rhombohedral Ta$_2$Cr$_3$Al (space group R$\bar{3}$m) by ML-r2SCAN → bulk modulus 228 GPa
cubic AuScS$_2$(111) (space group I$\bar{4}$3m), from the bulk band edges by ML-HSE06 → ionization potential 6.31 eV
interface between HfBe and Al$_2$O$_3$ by ML-r2SCAN (remark: a learned potential made the glass) → unrelaxed work of separation 3.62 J/m²
ZnCd3Te4 (space group I-42m), interstitial Cd by ML-HSE06 (remark: further charges may be stable) → transition level above valence band (+1/0) 1.49 eV
orthorhombic SrZnOTe (space group Cmc2$_1$) by ML-r2SCAN → energy of formation -1.84 eV per atom
monoclinic Mn$_2$Ge$_2$As$_3$Hf (space group C2) by ML-HSE06 → estimated band gap 0.00 eV
interface of Si$_{1-x}$Ge$_x$ (x = 0.875) with Si$_{1-x}$Ge$_x$ (x = 0.65625) on Si$_{0.375}$Ge$_{0.625}$(001) by ML-HSE06 + SOC (remark: this method failed a lab check) → electron barrier from the first layer into the second -0.12 eV
LaScC2 (space group P42/mmc), (101) surface by an ML model of the study of adsorption in HSE06+D4 (starting from r²SCAN's structures) → adsorption energy of O by HSE06+D4 -2.63 eV
Fm$\bar{3}$m CaF$_2$(110) with a P$\bar{4}$m2 AlInP$_2$(100) [zincblende (110)] overlayer by ML-r²SCAN+rVV10 with HSE06 band edges → valence offset (film less substrate) 5.83 eV
Tm2MoWBr2O8 (space group P-1) by ML-r²SCAN+U → mean linear thermal expansion at 300 K 10.2 ppm/K
trigonal Ba$_3$CdGeW$_2$O$_{12}$ (space group P3m1) by ML-HSE06 (remark: without LO-TO splitting) → top optical phonon 897 cm⁻¹
YCuAlSn (space group Cmc21) by ML-r2SCAN → plasma frequency 3.86 eV
interface between V$_3$Mo and Al$_2$O$_3$ by ML-r2SCAN (remark: a learned potential made the glass; this method failed a lab check) → effective work function 3.89 eV
interface of PbTiO$_3$ with KNb$_x$Sb$_{1-x}$O$_3$ (x = 0.5) on LaScO$_3$(001) by an ML model of a dielectric-dependent hybrid + SOC (remark: this method failed a lab check) → electron barrier from the first layer into the second 0.53 eV
GaN(0001)–W interface by ML-r2SCAN → interface energy 2.03 J/m²
interface of β-(Al$_x$Ga$_{1-x}$)$_2$O$_3$ (x = 0.75) with β-AlGaO$_3$ on β-Ga$_2$O$_3$(001) by an ML model of a dielectric-dependent hybrid + SOC (remark: this method failed a lab check) → hole barrier from the first layer into the second -0.17 eV
amorphous SiBMgYON (17.8 at.% Si, 8.5 at.% B, 8.1 at.% Mg, 6.1 at.% Y, 47.6 at.% O and 11.9 at.% N) by ML-r²SCAN+rVV10 (remark: a learned potential made the glass) → Young's modulus 98 GPa
rhombohedral AcNpBa$_3$ (space group R$\bar{3}$c), neutral actinium vacancy (VAc), Ac-rich limit by ML-r2SCAN → defect formation energy 1.18 eV
Al0.875Ga0.125As/In0.875Al0.125P on InAs(001) by ML-HSE06 + SOC (remark: this method failed a lab check) → hole barrier from the first layer into the second 0.16 eV
amorphous Sm0.6Ti0.4O1.7 on monolayer WSe2 by ML-r²SCAN with hybrid band edges (remark: a learned potential made the glass; this method failed a lab check; 4f levels left out) → electron barrier 1.88 eV
interface between crystalline Al$_3$ZrN$_4$ and HfSiO$_4$ by ML-r2SCAN (remark: a learned potential made the glass; this method failed a lab check) → effective work function 3.79 eV
tetragonal YCoFeGa$_2$ (space group I$\bar{4}$m2) by ML-r2SCAN → plasma frequency 2.51 eV
rhombohedral Cr$_2$Co$_4$AlGe (space group R$\bar{3}$m) by ML-r2SCAN → shear modulus 112 GPa
trigonal AlAsTe$_3$ (space group P$\bar{3}$1m) by ML-r²SCAN+rVV10 → mean lattice thermal conductivity with one isotope of each element at 300 K by the Boltzmann equation in r2SCAN 1.55 W/(m K)